Machine-learning estimates for real and hypothetical materials.

a C$_{14}$H$_{16}$CdI$_2$O$_6$S(100) slab [C2/c, No. 15] (from the bulk band edges) was studied in ML-r2SCAN+rVV10, where its ionization energy equals 5.59 eV. Within ML-HSE, an arsenic(V) fluoride(20-1) slab [C2/c, No. 15] (from the bulk band edges) is found to have an ionization energy of 12.01 eV. a Cs$_2$P$_2$Se$_6$(123) slab [Immm, No. 71] (from the bulk band edges) was studied in ML-r2SCAN+rVV10, where its ionization energy equals 5.11 eV. Within ML-HSE, a La$_7$H$_7$C$_{12}$N$_4$O$_4$(001) slab [P-1, No. 2] (from the bulk band edges) is found to have an ionization energy of 4.96 eV. a CsK$_3$ZnSb$_2$(0001) slab [P6$_3$/mmc, No. 194] (from the bulk band edges) was studied in ML-HSE, where its ionization energy equals 2.44 eV. a Mg$_2$SeTe(0001) slab [P3m1, No. 156] (from the bulk band edges) was studied in ML-r²SCAN, where its ionization energy equals 6.37 eV. Within ML-r2SCAN+rVV10, a diniobium pentoxide(110) slab [Pmmn, No. 59] (from the bulk band edges) is found to have an ionization energy of 6.84 eV. The (111) face of magnesium chromate(VI) [Cmcm, No. 63] (from the bulk band edges) was studied in ML-r²SCAN, where its ionization energy equals 8.34 eV.